Machine-learning estimates, not calculations

Crystal & Theory & Remark & Work of separation [J/m2] \\
\hline
HfO$_2$ (001) [P4$_2$/nmc] covered by PdCu$_3$ (100) [Pm-3m] & ML-predicted r2SCAN+rVV10 & this method failed a lab check: work of separation & 1.25 \\
Pnma BaCeO3(010) on I4/mmm Ba3In2O6(001) & ML-predicted r2SCAN+rVV10 & - & 2.04 \\
NbAs (001) [I4$_1$md] covered by Ir$_2$Si (100) [Pnma] & ML-predicted r2SCAN+rVV10 & - & 5.29 \\
W (100) [Im-3m] covered by NbGe$_2$ (0001) [P6$_2$22] & ML-predicted r2SCAN+rVV10 & - & 4.66 \\
Im-3m Ir3Ge7(100) on I41/amd ThCl4(001) & ML-predicted r2SCAN+rVV10 & this method failed a lab check: work of separation & 0.51 \\
P4/mmm MnPd(110) on I-42d AgGaS2(110) & ML-predicted r2SCAN+rVV10 & this method failed a lab check: work of separation & 1.5 \\
I4/mcm Ta2Ni(110) on C2/m Sc2Si2O7(010) & ML-predicted r2SCAN+rVV10 & this method failed a lab check: work of separation & 2.4 \\
P63/m Si3N4(10-10) on P4/nmm BiOCl(001) & ML-predicted r2SCAN+rVV10 & - & 0.5 \\
P63/mmc V2AlC(10-10) on Fm-3m Mg2Ge(110) & ML-predicted r2SCAN+rVV10 & this method failed a lab check: work of separation & 1.55 \\
CaO$_2$H$_2$ (0001) [P-3m1] covered by CoPt (100) [P4/mmm] & ML-predicted r2SCAN+rVV10 & this method failed a lab check: work of separation & 0.62 \\
I41md NbAs(101) on Fm-3m Ag(111) & ML-predicted r2SCAN+rVV10 & - & 1.87 \\
SiGe (110) [F-43m] covered by Co$_2$MnSi (110) [Fm-3m] & ML-predicted r2SCAN+rVV10 & this method failed a lab check: work of separation & 3.29 \\
AuSn (10-11) [P6$_3$/mmc] covered by Pd$_3$S (001) [Cmcm] & ML-predicted r2SCAN+rVV10 & - & 2.57 \\
PrN (100) [Fm-3m] covered by AlN (11-20) [P6$_3$mc] & ML-predicted r2SCAN+rVV10 & - & 2.48 \\
Gd$_3$GaO$_6$ (110) [Cmc2$_1$] covered by GeTe (11-20) [R3m] & ML-predicted r2SCAN+rVV10 & - & 0.47 \\
MoSi$_2$ (001) [I4/mmm] covered by TiAl$_3$ (112) [I4/mmm] & ML-predicted r2SCAN+rVV10 & - & 2.91 \\